Fr2TiClBr5 in I4mm; ML-r2SCAN+rVV10; me* 3.3 mₑ
K2VSbS5 in #62; ML-r2SCAN+rVV10; me* 5.0 mₑ
C2Te2Br4 in #14; ML-r2SCAN+rVV10; me* 1.62 mₑ
ordered Ba0.5Ca0.5WO4 in #92; ML-r²SCAN; me* 4.0 mₑ
In2NpCl6 in #14; ML-r2SCAN+rVV10; me* 25.5 mₑ
ordered KHf0.5Zr0.5AgTe3 in #161; ML-r2SCAN, without spin-orbit coupling, over all directions; me* 0.82 mₑ
RbKS3 in #36; ML-r2SCAN+rVV10; me* 0.73 mₑ
Ba2Zn(HPO4)2(H2PO4)2 in P21/c; ML-r²SCAN; me* 0.51 mₑ
VIn6Ge3IO11 in C2/m; ML-r²SCAN; me* 1.11 mₑ
Ge2S3 in #162; ML-r²SCAN; me* 0.57 mₑ
NaBaSeF in #129; ML-r²SCAN; me* 0.48 mₑ
Mg2Zr3O8 in #12; ML-r2SCAN+U; me* 1.11 mₑ